# Estimates from a network trained on simulations for real and hypothetical materials (not first-principles results)

When P63/mmc Cr2AlC(0001) on R-3m RbSmO2(0001) is calculated with ML-r²SCAN+rVV10 with HSE06 band edges (remark: this method failed a lab check; 4f levels left out), the φBn is 4.19 eV.

When the interface of In0.375Ga0.625As0.375Sb0.625 with In0.75Al0.25As0.875Sb0.125, pseudomorphic on GaSb(110) is calculated with ML-HSE06 + SOC (remark: this method failed a lab check), the VBM of In0.375Ga0.625As0.375Sb0.625 relative to In0.75Al0.25As0.875Sb0.125 is 0.41 eV.

We ran ML-HSE06 hybrid DFT on HfTeS3 in R3m and found that its estimated VBM–CBM gap is 0.94 eV.

We ran ML-r2SCAN meta-GGA on a neutral vacancy on the chromium sublattice in MgCr3C in #221 (Cr-rich) and found that its defect formation enthalpy ΔHf is 1.40 eV.

We ran ML-r²SCAN and r²SCAN+rVV10 on Mg2In2S5 in #164 and found that its optical permittivity ε_opt is 5.23.

We ran an ML model of a dielectric-dependent hybrid + SOC on KTaO3/Sr0.5Pb0.5ZrO3 on KTaO3(001) (remark: this method failed a lab check) and found that its CBM of Sr0.5Pb0.5ZrO3 relative to KTaO3 is 1.38 eV.

We ran ML-r²SCAN+rVV10 on (La0.66Al0.34)2O3 glass (remark: a learned potential made the glass) and found that its density ρ is 5.43 g/cc.

We ran ML-r2SCAN meta-GGA on FrSrF3 in #221 (remark: without LO-TO splitting) and found that its highest-frequency Γ mode without LO–TO splitting is 323 cm-1.

When the interface of InP1−xSbx (x = 0.375) with InSb, pseudomorphic on In0.875Al0.125Sb(001) is calculated with ML-HSE06 + SOC (remark: this method failed a lab check), the VBM of InP0.625Sb0.375 relative to InSb is -0.15 eV.

We ran ML-GW (G₀W₀@r²SCAN) on FeSbS2F2 in #15 and found that its estimated VBM–CBM gap is 1.36 eV.

When Ca2MnIr3P4 in #115 is calculated with ML-r2SCAN meta-GGA, the bulk modulus is 141 GPa.

We ran ML-r²SCAN+rVV10 on Ca3Y4SnS4O6 in #194 (temperature: 300) and found that its κL (avg., isotopically pure, 300 K, r2SCAN-BTE) is 3.19 W/m-K.